Learned estimates of DFT results for materials that may not exist

We ran ML-DFT-r2SCAN on Mg4Ga3Pd11 (space group Pm) and found that its modulus of elasticity in shear is 42 GPa. When Na5CuO2Se (space group P4/mmm) is calculated with ML-DFT-r2SCAN, the modulus of elasticity in shear is 21 GPa. We ran ML-DFT-r2SCAN on Rh2Hg5As4 (space group P4/mnc) and found that its modulus of elasticity in shear is 22 GPa. When AcIrS3 (space group Pnma) is calculated with ML-DFT-r2SCAN, the modulus of elasticity in shear is 47 GPa. We ran ML-r2SCAN+rVV10 on Zn2InNS2 (space group Imm2) and found that its modulus of elasticity in shear is 40 GPa. We ran ML-DFT-r2SCAN on Zn4SbS2Br (space group I-42m) and found that its modulus of elasticity in shear is 22 GPa. We ran ML-DFT-r2SCAN on CdSiSb2 (space group P-4m2) and found that its modulus of elasticity in shear is 23 GPa. We ran ML-r2SCAN+rVV10 on Sc2Sn2ZrTe5 (space group C222) and found that its modulus of elasticity in shear is 32 GPa. We ran ML-DFT-r2SCAN on Ti4Ga3Ni (space group R-3m) and found that its modulus of elasticity in shear is 57 GPa. When C5H10N2O (space group Cc) is calculated with ML-r2SCAN+rVV10, the modulus of elasticity in shear is 6 GPa. When Ca2NiN2 (space group I4/mmm) is calculated with ML-DFT-r2SCAN, the modulus of elasticity in shear is 53 GPa. We ran ML-r2SCAN+rVV10 on LiTlHg2Se4 (space group I-42m) and found that its modulus of elasticity in shear is 13 GPa. When Rb4Mg2ZrNbS7N (space group Pc) is calculated with ML-r2SCAN+rVV10, the modulus of elasticity in shear is 15 GPa. We ran ML-DFT-r2SCAN on Ni2AgRh2N (space group Pmc2_1) and found that its modulus of elasticity in shear is 64 GPa. When Sc8Fe7CoSn8C4 (space group Cmce) is calculated with ML-DFT-r2SCAN, the modulus of elasticity in shear is 57 GPa. When Cd2MnI6 (space group P-31m) is calculated with ML-DFT-r2SCAN, the modulus of elasticity in shear is 7 GPa. We ran ML-DFT-r2SCAN on VSr2Ir (space group F-43m) and found that its modulus of elasticity in shear is 14 GPa. We ran ML-r2SCAN+rVV10 on HgH28C14N10 (space group I-42d) and found that its modulus of elasticity in shear is 5 GPa. We ran ML-r2SCAN+rVV10 on ZnGe2I6 (space group Fdd2) and found that its modulus of elasticity in shear is 8 GPa. When LiNbVCo10B6Ir2 (space group P-6m2) is calculated with ML-DFT-r2SCAN, the modulus of elasticity in shear is 129 GPa. When La4In2Cu3Ge8Rh3 (space group R3m) is calculated with ML-DFT-r2SCAN, the modulus of elasticity in shear is 43 GPa. We ran ML-r2SCAN+rVV10 on BiInS2 (space group P2) and found that its modulus of elasticity in shear is 15 GPa. When Sr6S5 (space group C2/m) is calculated with ML-r2SCAN+rVV10, the modulus of elasticity in shear is 30 GPa. We ran ML-DFT-r2SCAN on ZrCuGeSb (space group P4/nmm) and found that its modulus of elasticity in shear is 64 GPa.